LuV9Cr9Si8 [Cmce]; ML-r²SCAN; bulk over shear modulus 1.28
YScS3 [Cmcm]; ML-r²SCAN; bulk over shear modulus 2.04
Dy6Pd4Pt2Au3 [P4/mbm]; ML-r²SCAN; bulk over shear modulus 3.03
NbAg4Ir3Rh2 [P-62m]; ML-r²SCAN; bulk over shear modulus 2.71
Ba2Sr2AlNiSn2O12 [R32]; ML-r²SCAN+U; bulk over shear modulus 1.84
Zr4FeTi12 [Im-3m]; ML-r²SCAN; bulk over shear modulus 3.14
AgHg2BS4 [I-4]; ML-r²SCAN; bulk over shear modulus 3.50
Hf2Zr2Al3Au9 [Cmmm]; ML-r²SCAN+rVV10; bulk over shear modulus 3.46
Ta2Al13Zn3Ga9Au6 [R-3m]; ML-r²SCAN; bulk over shear modulus 2.39
ThMgPt2Al2 [P-3m1]; ML-r²SCAN; bulk over shear modulus 2.97
Sr3Pt3Al [Cmcm]; ML-r²SCAN; bulk over shear modulus 2.47
Fe2As2O7 [P2_1/c]; ML-r²SCAN+U; bulk over shear modulus 2.39
Zr7N8 [C2/m]; ML-r²SCAN+rVV10; bulk over shear modulus 1.50
Ag8AuAl2 [Immm]; ML-r²SCAN; bulk over shear modulus 3.78
KZr5S8 [Cm]; ML-r²SCAN; bulk over shear modulus 1.80
SnNb2O7 [P2_1/c]; ML-r²SCAN; bulk over shear modulus 1.95
Ni5Rh4 [I4/mmm]; ML-r²SCAN; bulk over shear modulus 2.12
Ti5Ir4Pd [P4/mmm]; ML-r²SCAN; bulk over shear modulus 2.66
Mg11InSe4S8 [P1]; ML-r²SCAN; bulk over shear modulus 2.69
SrMg3Zn12Se4O12 [Pmn2_1]; ML-r²SCAN; bulk over shear modulus 2.85
NdN2F4 [P2/m]; ML-r²SCAN+U+rVV10; bulk over shear modulus 2.63
SrPtCuGa2 [P4/nmm]; ML-r²SCAN; bulk over shear modulus 3.57
NaSe2O4 [Pnma]; ML-r²SCAN; bulk over shear modulus 1.81
Zr3Sc5Ti2C5Se5 [Pm]; ML-r²SCAN; bulk over shear modulus 1.42